Approximate values: calculated results with some random noise added.

Estimated Schottky barrier to the conduction band for Mo (110) on a LaScO<sub>3</sub> (010) (orthorhombic perovskite structure) substrate (approximate r2SCAN+rVV10 with HSE06 band edges): 2.01 eV.
With exchange and correlation described by approximate DFT-r2SCAN, the energy on the substitutional site in the first atomic layer of Si relative to the main interface site for the Ge/Si(111) heterojunction with N on an interfacial Ge or Si site (1.95×10¹⁴ per cm²) (remark: another sort of site lies lower) is 0.53 eV.
The conduction band offset ΔE<sub>c</sub> (positive if lower in Mg<sub>2</sub>Si) for the SrZn<sub>2</sub>P<sub>2</sub> (0001) [P-3m1]/Mg<sub>2</sub>Si (111) [Fm-3m] heterojunction, according to approximate r2SCAN+rVV10 with HSE06 band edges, is 0.75 eV.
Within approximate PBE0, the pairing energy (Sc<sub>Zr</sub>′ + Si<sub>Zr</sub>′ → (Sc<sub>Zr</sub>–Si<sub>Zr</sub>)′′, isolated defects minus complex) for the Si–Sc complex (SiZr–ScZr) in monoclinic ZrO<sub>2</sub> (remark: some electrons of Sc_Zr–Si_Zr(-2) may be the host's own) comes to 0.02 eV.
The approximate HSE06 with spin–orbit coupling functional places the conduction band offset ΔE<sub>c</sub> (positive if lower in Si<sub>0.90625</sub>Sn<sub>0.09375</sub>) for Si<sub>0.90625</sub>Sn<sub>0.09375</sub>/Si<sub>0.46875</sub>Ge<sub>0.53125</sub>, coherently strained to (110)-oriented Si<sub>0.75</sub>Ge<sub>0.25</sub> at 0.21 eV.
Here the charge-state transition level (+1/0) under the CBM for the Mo–Cl complex (MoW–ClSe) in 2H-WSe<sub>2</sub> is given by approximate DFT-HSE06 as about 0.36 eV.
The predicted segregation energy relative to bulk germanium for interstitial Br at the Ge/Si(001) interface (0.84×10¹⁴ per cm²), using approximate DFT-r2SCAN, is about 0.0 eV.
Approximate DFT-HSE06 | the interface of Si0.5Ge0.5 on Si(111) (remark: the alloy is an ordered stand-in) | valence band offset ΔE<sub>v</sub> (positive if lower in Si) | 0.5 eV
Q: What is the approximate r2SCAN+rVV10 with HSE06 band edges valence band offset ΔE<sub>v</sub> (positive if lower in arsenene) for a bilayer with arsenene on top of GaSe (remark: this method failed a lab check: barrier for holes)? A: -0.78 eV.
